These calculated values have been blurred a little, so none is exact

* polar orthorhombic HfO₂, migration of the Ag interstitial, q = 0, unpaired electrons: 1: approximate DFT (r2SCAN) migration barrier (along [0 0 1]) 1.6 eV
* zinc-blende InP (F-43m), Si on In's site next to Si on In's site: approximate hybrid DFT (HSE06) binding energy (positive if they attract) (between neutral defects) -0.26 eV
* alpha-Al₂O₃ (R3̄c, No. 167), complex of an Y atom occupying an Al lattice site and an Al-site vacancy: approximate hybrid DFT (HSE06) (remark: Y_Al–v_Al can rearrange into a lower defect) transition level above valence band (0/-1) 1.22 eV
* diamond cubic Si (Fd-3m), Zn on Si's site next to Zn on Si's site: approximate hybrid DFT (HSE06) binding energy (positive if they attract) (between neutral defects) 1.47 eV
* AlN, complex of a B atom occupying an Al lattice site and an Al-site vacancy: approximate hybrid DFT (HSE06) (remark: B_Al–v_Al can rearrange into a lower defect) transition level below conduction band (-1/-2) 2.79 eV
* β-Ga2O3 (C2/m), Al on Ga's site next to interstitial O: approximate hybrid DFT (HSE06) binding energy (positive if they attract) (Al_Ga(0) + O_i(0) → Al_Ga–O_i(0)) -0.04 eV
* monoclinic ZrO₂ (P2₁/c, No. 14), complex of a F atom occupying an O lattice site and a Si atom occupying a Zr lattice site: approximate hybrid DFT (HSE06) binding energy (positive if they attract) (Fermi level at mid-gap) 0.2 eV
* HfZrO₄ (Pc, No. 7), complex of a N atom occupying an O lattice site and an Y atom occupying a Zr lattice site, an ordered alloy: approximate hybrid DFT (HSE06) transition level below conduction band (+3/+2) 4.43 eV
* 3C-SiC, complex of a B atom occupying a C lattice site and a P atom occupying a Si lattice site: approximate hybrid DFT (HSE06) binding energy (positive if they attract) (Fermi level at the conduction band's bottom) 0.89 eV
* alpha-quartz SiO2 (P3221), Ge on Si's site next to Ge on Si's site: approximate hybrid DFT (HSE06) (remark: Ge_Si–Ge_Si(-2) has rearranged away from the named sites; some electrons of Ge_Si–Ge_Si(-2) may be the host's own; the host may rearrange around Ge_Si–Ge_Si(-2)) transition level below conduction band (0/-2) 0.73 eV
* bulk 2H-MoS₂, migration of the O interstitial, q = 0: approximate DFT (r2SCAN) migration barrier (within the (0 0 1) plane) 1.77 eV
* hexagonal GeO₂, complex of a P atom occupying a Ge lattice site and a Ge-site vacancy: approximate hybrid DFT (HSE06) (remark: P_Ge–v_Ge(-3) may not be converged; P_Ge–v_Ge can rearrange into a lower defect; the host may rearrange around P_Ge(-1); v_Ge(-4) may not be converged; v_Ge can rearrange into a lower defect) binding energy (positive if they attract) (Fermi level at the conduction band's bottom) 2.53 eV